Machine-learning estimates, not calculations

At the ML-estimated r²SCAN+rVV10 level, a film of Ti<sub>2</sub>O<sub>3</sub>(11-20) (R-3c) on Tl(0001) (P6<sub>3</sub>/mmc) shows a work of separation W<sub>sep</sub> of 0.51 J/m2.
At the ML-estimated r²SCAN+rVV10 level, a film of NdGa<sub>2</sub>(10-12) (P6/mmm) on Ti<sub>2</sub>C(110) (Fd-3m) shows a work of separation W<sub>sep</sub> of 3.55 J/m2.
At the ML-estimated r²SCAN+rVV10 level, a film of Ti<sub>3</sub>AlN(111) (Pm-3m) on Mg(0001) (P6<sub>3</sub>/mmc) shows a work of separation W<sub>sep</sub> of 2.14 J/m2.
At the ML-estimated r²SCAN+rVV10 level, a film of CoPt(101) (P4/mmm) on Pt(100) (Fm-3m) shows a work of separation W<sub>sep</sub> of 4.03 J/m2.